Approximate values from a learned model.

With ML-r2SCAN with hybrid band edges, we obtain for Nb2Ti2O9 on top of 4H-SiC (remark: a learned potential made the glass; this method failed a lab check) a conduction band offset (CBO, barrier for electrons) of -0.27 eV.